Learned estimates of DFT results:

With ML-r²SCAN, we obtain for SrZr(VO4)2 [P-1, no. 2] a hole effective mass mp* of 4.4 m0.

Calculations on RbK2SbCl6 [R3, no. 146] with ML-r2SCAN+rVV10 yield a hole effective mass mp* of 15.9 m0.

Calculations on C10H11Cl3O5 [P-1] with ML-r2SCAN+rVV10 yield a hole effective mass mp* of 9.4 m0.

With ML-r²SCAN, we obtain for Y2Cr3S12 [P-1, no. 2] a hole effective mass mp* of 4.2 m0.

With ML-r²SCAN, we obtain for Ca2Zn(BO3)2 [C2/m, no. 12] a hole effective mass mp* of 1.58 m0.

With ML-r2SCAN+rVV10, we obtain for CuInP2O6 [Cc, no. 9] a hole effective mass mp* of 8.7 m0.

With ML-r2SCAN+U+rVV10, we obtain for Fr2CoBr5 [Imm2] a hole effective mass mp* of 3.3 m0.

Calculations on NaPb2LaS4 [I4/mmm, no. 139] with ML-r2SCAN+rVV10 yield a hole effective mass mp* of 0.198 m0.

Calculations on CsLiUBr6 [Cmcm, no. 63] with ML-r2SCAN+rVV10 yield a hole effective mass mp* of 17.4 m0.

Calculations on Y2LuSc9O18 [Ia-3] with ML-r²SCAN yield a hole effective mass mp* of 4.2 m0.

Calculations on Cs4PuPaO8 [I4/mmm] with ML-r2SCAN+U yield a hole effective mass mp* of 2.67 m0.

Calculations on Mn9Cu2Ge8O24(OH)8 [P-1, no. 2] with ML-r2SCAN+U yield a hole effective mass mp* of 15.6 m0.